Surrogate-model predictions

| Compound | Method | Remark | Ideal work of separation [J/m²] |
|---|---|---|---|
| hexagonal Sc5Si3(10-10)/orthorhombic LiC(101) interface | ML-estimated r2SCAN+rVV10 | this method failed a lab check: work of separation | 1.47 |
| B2 HoRh(110)/orthorhombic Pb2OClF(010) interface | ML-estimated r2SCAN+rVV10 | this method failed a lab check: work of separation | 1.16 |